| formula | symmetry | system | theory | remark | result |
|---|---|---|---|---|---|
| Fe$_5$Co$_2$Ge | No. 123 | (001) slab | ML-r2SCAN meta-GGA | - | surface energy γ 2.01 J/m2 |
| CaSr$_3$Sb$_2$ | No. 71 | - | ML-r2SCAN+rVV10 | - | predicted energy band gap 0.00 eV |
| HgCu$_3$In$_9$Y$_{11}$ | No. 51 | - | ML-r2SCAN meta-GGA | - | predicted energy band gap 0.00 eV |
| UNiBa$_2$O$_6$ | No. 87 | - | ML-HSE06, on the structure from r2SCAN+U | - | high-frequency dielectric constant 4.36 |
| YB$_{12}$(111) on a Sb$_2$Te$_3$(0001) substrate | - | - | ML-r2SCAN+rVV10 | this method failed a lab check | work of separation 0.75 J/m2 |
| Nb$_4$SrBaO$_{12}$ | No. 123 | (110) slab | ML-r2SCAN meta-GGA | - | E$_{ads}$(H) from r2SCAN -0.12 eV |
| AuY$_2$As$_2$O | No. 8 | - | ML-HSE06 hybrid DFT | - | predicted energy band gap 0.00 eV |
| Ti2AlN on CdZnTe2(110) | - | - | ML-r2SCAN meta-GGA | - | interface energy E$_{int}$ -0.11 J/m2 |
| a-Ge$_{17}$As$_{18}$Te$_{32}$S$_{33}$ (at.%) | - | - | ML-r2SCAN+D3 | a learned potential made the glass | formation energy -0.06 eV atom⁻¹ |
| Rh$_7$La$_{16}$SeS$_8$ | No. 156 | La/S site exchange, charge: 0 | ML-r2SCAN+rVV10 | - | formation energy of a close antisite pair 4.47 eV |
| Pm-3m NbIr3(110) on P42/mnm GeO2(110) | - | - | ML-r2SCAN+rVV10 | this method failed a lab check | work of separation 1.95 J/m2 |
| β-Al$_{0.25}$In$_{0.25}$Ga$_{1.5}$O$_3$/β-(In$_x$Ga$_{1-x}$)$_2$O$_3$ (x = 0.125) heterojunction on β-In$_{0.25}$Ga$_{1.75}$O$_3$(001) | - | - | an ML model of a dielectric-dependent hybrid + spin-orbit coupling | this method failed a lab check | valence-band offset (β-Al$_{0.25}$In$_{0.25}$Ga$_{1.5}$O$_3$ minus β-In$_{0.25}$Ga$_{1.75}$O$_3$) 0.03 eV |
| Y4Co6Si17Ni8Ge | I4mm | - | ML-r2SCAN meta-GGA | - | predicted energy band gap 0.00 eV |
| a-SiO$_2$–GeO$_2$–CaO (64 mol% SiO$_2$, 26 mol% GeO$_2$, 10 mol% CaO) | - | - | ML-r2SCAN with HSE06's shift | a learned potential made the glass; this method failed a lab check | predicted Tauc gap 5.72 eV |
| ZnAl$_2$O$_4$(111) on a monoclinic BiVO$_4$(010) substrate | - | - | ML-r2SCAN+rVV10 | this method failed a lab check | work of separation 1.81 J/m2 |
| Bi$_2$CaS$_4$ | No. 62 | evaluated at temperature T = 300 K | ML-r2SCAN+rVV10 | - | lattice thermal conductivity without isotope scattering 1.44 W/(m K) |